Surrogate-model predictions

cubic Mo$_{3}$Ge(111)/cubic CoGa(110) junction | ML-r2SCAN+rVV10 | work of separation per unit area: 3.68 J/m²
tetragonal Mn$_{2}$Au(001)/cubic ScSb(100) junction | ML-r2SCAN+rVV10 | work of separation per unit area: 1.83 J/m²
cubic ZrB$_{12}$(100)/orthorhombic NiSi(001) junction | ML-r2SCAN+rVV10 | work of separation per unit area: 3.29 J/m²
cubic Cu$_{3}$VS$_{4}$(110)/cubic BaF$_{2}$(110) junction | ML-r2SCAN+rVV10 | work of separation per unit area: 0.63 J/m²
cubic YPo(100)/hexagonal Ti$_{2}$AlC(0001) junction | ML-r2SCAN+rVV10 | work of separation per unit area: 2.04 J/m²
hexagonal Sm(0001)/monoclinic NbSb$_{2}$(10-1) junction | ML-r2SCAN+rVV10 | work of separation per unit area: 2.24 J/m²
Pm-3m LaZn(110) on I-42m Cu2WS4(001) | ML-r2SCAN+rVV10 (remark: this method failed a lab check: work of separation) | work of separation per unit area: 1.15 J/m²
monoclinic Cu$_{2}$GeSe$_{3}$(010)/perovskite YScO$_{3}$(100) junction | ML-r2SCAN+rVV10 | work of separation per unit area: 1.16 J/m²